Formula & Symmetry & System & Theory & Result \\
\hline
Al4Ga3AgTl2S12 & P21 & temperature: 300 & ML-r²SCAN & average lattice thermal conductivity κL at 300 K without isotope scattering (Boltzmann transport equation, r2SCAN) 0.44 W/(m K) \\
CdLa2BaO5 & I4/mcm & 300 K & ML-r²SCAN & κ_lat without phonon-isotope scattering 1.92 W/(m K) \\
CuYSeS & P3m1 & 300 K & ML-r2SCAN+rVV10 & κ_lat without phonon-isotope scattering 3.4 W/(m K) \\
CaMnB2O6 & R-3 & 300 K & ML-r2SCAN+U & κ_lat without phonon-isotope scattering 14.3 W/(m K) \\
Nb2Co2GaSb & I-42d & at 300 K & ML-r²SCAN & κ_lat without phonon-isotope scattering 18.7 W/(m K) \\
ordered ZnSe0.25S0.75 & R3m & temperature: 300 & ML-r2SCAN+rVV10 & average lattice thermal conductivity κL at 300 K without isotope scattering (Boltzmann transport equation, r2SCAN) 21.3 W/(m K) \\
Ga2Ge2O7 & Amm2 & temperature: 300 & ML-r²SCAN & average lattice thermal conductivity κL at 300 K without isotope scattering (Boltzmann transport equation, r2SCAN) 6.1 W/(m K) \\
In2Sr2O5 & Pbca & 300 K & ML-r²SCAN & κ_lat without phonon-isotope scattering 2.45 W/(m K) \\
TmSbO4 & P21/m & 300 K & ML-r²SCAN & κ_lat without phonon-isotope scattering 7.8 W/(m K) \\
PdBi2Se3 & Pnma & - & ML-r2SCAN+rVV10 & average lattice thermal conductivity κL at 300 K without isotope scattering (Boltzmann transport equation, r2SCAN) 1.06 W/(m K) \\
Ca12Sb3AsP2O3 & I4mm & - & ML-r²SCAN & average lattice thermal conductivity κL at 300 K without isotope scattering (Boltzmann transport equation, r2SCAN) 2.20 W/(m K) \\
Zn2Sc2O5 & R3m & at 300 K & ML-r²SCAN & κ_lat without phonon-isotope scattering 10.9 W/(m K) \\
La2CuCrO6 & R-3 & at 300 K & ML-r²SCAN & κ_lat without phonon-isotope scattering 2.51 W/(m K) \\
Dy2Si2O7 & C2/m & temperature: 300 & ML-r²SCAN & average lattice thermal conductivity κL at 300 K without isotope scattering (Boltzmann transport equation, r2SCAN) 7.9 W/(m K) \\
Na4Ga2O5 & C2/c & at 300 K & ML-r²SCAN & κ_lat without phonon-isotope scattering 3.20 W/(m K) \\
ZnGeO2 & I4/mmm & temperature: 300 & ML-r2SCAN+rVV10 & average lattice thermal conductivity κL at 300 K without isotope scattering (Boltzmann transport equation, r2SCAN) 5.0 W/(m K) \\